Machine-learning estimates, not calculations

[ML-DFT-HSE06] 4H-silicon carbide, complex of C-site O and Cl at an interstitial site (remark: shallow levels aren't counted): transition level above valence band (+3/+1) = 0.4 eV
[estimated DFT-HSE06] gallium arsenide (GaAs), complex of As-site F and Ga-site Zn (remark: shallow levels aren't counted): transition level above valence band (+1/-1) = 1.06 eV
[ML-DFT-HSE06] aluminum nitride (AlN), complex of Al-site Ag and Al-site Sr (remark: shallow levels aren't counted): transition level above valence band (-2/-3) = 2.89 eV
[ML-predicted DFT-HSE06] α-quartz silica in P3₂21, #154, complex of Si-site P and O-site S (remark: shallow levels aren't counted): transition level above valence band (+2/+1) = 0.02 eV
[ML-predicted DFT-HSE06] beta-gallium oxide, complex of Ga-site Ge and Ga-site Ta (remark: shallow levels aren't counted): transition level above valence band (+3/+2) = 3.01 eV
[ML-predicted DFT-HSE06] hafnium oxide (HfO₂) in Pca2₁, #29, complex of O-site P and Hf-site Zr (remark: shallow levels aren't counted): transition level above valence band (+3/+1) = 2.4 eV
[ML-DFT-HSE06] IGZO (InGaZnO₄) in P2/m, #10, complex of Zn-site Al and In-site Be, atomically ordered alloy (remark: shallow levels aren't counted): transition level above valence band (+1/0) = 0.47 eV
[ML-predicted DFT-HSE06] rutile tin dioxide in P4₂/mnm, #136, complex of Sn-site Zr and a Sn vacancy (remark: shallow levels aren't counted): transition level above valence band (-1/-3) = 2.31 eV
[ML-DFT-HSE06] alpha-Al2O3 in R-3c, Mg on Al's site next to P on Al's site (remark: shallow levels aren't counted): transition level above valence band (+2/+1) = 0.02 eV
[estimated DFT-HSE06] monoclinic zirconia in P2₁/c, #14, complex of Zr-site Sr and Cr at an interstitial site (remark: shallow levels aren't counted): transition level above valence band (0/-1) = 3.18 eV
[estimated DFT-HSE06] β-silicon nitride in P6₃/m, #176, complex of Si-site Al and Si-site Al (remark: shallow levels aren't counted): transition level above valence band (+1/0) = 0.02 eV
[ML-DFT-HSE06] gallium nitride (GaN), complex of Ga-site As and N-site O (remark: shallow levels aren't counted): transition level above valence band (+3/+1) = 1.29 eV